## amorphous SiO2/HfO2 stack with an oxide layer whose cations are 50% lanthanum and 50% thulium
ML-r2SCAN results
remark: a learned potential made the glass; this method failed a lab check; the HfO2 is largely crystalline
threshold voltage shift ΔVth: -0.456 V

## amorphous SiO2/HfO2 stack with an oxide layer whose cations are 50% uranium and 50% zirconium
ML-r2SCAN results
remark: a learned potential made the glass; this method failed a lab check; the HfO2 is largely crystalline
threshold voltage shift ΔVth: -0.174 V

## amorphous SiO2/HfO2 stack with an oxide layer whose cations are 75% sodium and 25% scandium
ML-r2SCAN results
remark: a learned potential made the glass; this method failed a lab check; the HfO2 is largely crystalline
threshold voltage shift ΔVth: -1.308 V

## amorphous SiO2/HfO2 with an oxide layer of 50% Ga and 50% Lu
ML-r2SCAN results
remark: a learned potential made the glass; this method failed a lab check; the HfO2 is largely crystalline
threshold voltage shift ΔVth: -0.078 V

## amorphous SiO2/HfO2 stack with an oxide layer whose cations are 50% calcium and 50% lithium
ML-r2SCAN results
remark: a learned potential made the glass; this method failed a lab check; the HfO2 is largely crystalline
threshold voltage shift ΔVth: -0.865 V

## amorphous SiO2/HfO2 stack with an oxide layer whose cations are 50% niobium and 50% thallium
ML-r2SCAN results
remark: a learned potential made the glass; this method failed a lab check; the HfO2 is largely crystalline
threshold voltage shift ΔVth: -0.640 V

## amorphous SiO2/HfO2 stack with an oxide layer whose cations are 75% beryllium and 25% polonium
ML-r2SCAN results
remark: a learned potential made the glass; this method failed a lab check; the HfO2 is largely crystalline
threshold voltage shift ΔVth: -0.409 V

## a-SiO2/a-HfO2 interface with Ge–Yb oxide interlayer (cation ratio 50:50, total cation dose 10.9×10¹⁴ cm⁻²)
ML-r2SCAN results
remark: a learned potential made the glass; this method failed a lab check; the HfO2 is largely crystalline
threshold voltage shift ΔVth: -0.124 V

## amorphous SiO2/HfO2 with an oxide layer of 75% Ti and 25% Te
ML-r2SCAN results
remark: a learned potential made the glass; this method failed a lab check; the HfO2 is largely crystalline
threshold voltage shift ΔVth: -0.370 V

## amorphous SiO2/HfO2 with an oxide layer of 75% Ta and 25% Sm
ML-r2SCAN results
remark: a learned potential made the glass; this method failed a lab check; the HfO2 is largely crystalline
threshold voltage shift ΔVth: -0.194 V

## amorphous SiO2/HfO2 stack with an oxide layer whose cations are 75% beryllium and 25% yttrium
ML-r2SCAN results
remark: a learned potential made the glass; this method failed a lab check; the HfO2 is largely crystalline
threshold voltage shift ΔVth: -0.070 V

## amorphous SiO2/HfO2 with an oxide layer of 75% Rb and 25% Y
ML-r2SCAN results
remark: a learned potential made the glass; this method failed a lab check; the HfO2 is largely crystalline
threshold voltage shift ΔVth: -1.736 V

## amorphous SiO2/HfO2 stack with an oxide layer whose cations are 75% boron and 25% germanium
ML-r2SCAN results
remark: a learned potential made the glass; this method failed a lab check; the HfO2 is largely crystalline
threshold voltage shift ΔVth: -0.151 V

## amorphous SiO2/HfO2 stack with an oxide layer whose cations are 50% lead and 50% thallium
ML-r2SCAN results
remark: a learned potential made the glass; this method failed a lab check; the HfO2 is largely crystalline
threshold voltage shift ΔVth: -1.036 V

## amorphous SiO2/HfO2 stack with an oxide layer whose cations are 75% lithium and 25% strontium
ML-r2SCAN results
remark: a learned potential made the glass; this method failed a lab check; the HfO2 is largely crystalline
threshold voltage shift ΔVth: -0.965 V

## amorphous SiO2/HfO2 stack with an oxide layer whose cations are 50% lithium and 50% gallium
ML-r2SCAN results
remark: a learned potential made the glass; this method failed a lab check; the HfO2 is largely crystalline
threshold voltage shift ΔVth: -0.520 V